Neural-network predictions for materials that may not exist

ML-r2SCAN+rVV10 with HSE06 band edges run on interface between CoAl(110) and AlPO4(10−12) finished: electron barrier height = 2.89 eV
ML-r2SCAN+rVV10 run on As3 Cs1 Mg4(10-14) surface [R-3m] finished: ionization potential = 3.59 eV
ML-DFT (r2SCAN) run on Fe2 Ge1 Pt3(010) surface [Cmmm] finished: workfunction = 4.77 eV
ML-DFT (r2SCAN) run on amorphous SiO2/HfO2 with a mixed-oxide dipole layer (75% W, 25% Sn) (remark: a learned potential made the glass; this method failed a lab check; the HfO2 is largely crystalline) finished: ΔV_T = -0.245 V
ML-DFT (r2SCAN) run on O4 Pt1 Sn2 [P21/c] finished: elastic shear modulus = 45.5 GPa
ML-r2SCAN+rVV10 run on amorphous Al43Si39La18 oxynitride with 50% N (remark: a learned potential made the glass) finished: elastic modulus = 145 GPa
ML-DFT (r2SCAN) run on a-Si0.7B0.26Te0.04O0.51N0.907 (remark: a learned potential made the glass) finished: static relative permittivity ε_r = 6.54
ML-DFT (r2SCAN) run on Co4Sn5 [P4/mmm] finished: elastic shear modulus = 60 GPa
ML-DFT (r2SCAN) run on a-Si27B33C21N19 (2.525 g/cm3) (remark: a learned potential made the glass) finished: static relative permittivity ε_r = 12.4
ML-DFT (r2SCAN) run on I6 O18 Rb2 Si1 [R-3] finished: ε(0) = 11.5
ML-r2SCAN+rVV10 run on Ge4 Po1 Se6 [Cc] finished: hole effective mass = 1.10 m_e
ML-r2SCAN with HSE06 band edges run on YB2 on a CdTe(001) substrate (remark: this method failed a lab check) finished: electron barrier height = 0.27 eV
ML-DFT (r2SCAN) run on Bi1 C1 Ge1 Y4(130) surface [Cmcm] finished: workfunction = 3.00 eV
ML-DFT (r2SCAN) run on Bi1 Cr5 In12 Mg3 P3 [P-62m] finished: ΔH_f = -0.10 eV per atom
ML-r2SCAN+rVV10 run on Sc4 Te3 Y1 [I4/mmm] finished: ΔH_f = -1.00 eV per atom
ML-r2SCAN with HSE06 band edges run on In1 S3 Sc1 [Pnma], nitrogen-on-sulfur substitution (N(S)) (remark: further charges may be stable) finished: acceptor ionization energy (0/-) = 0.56 eV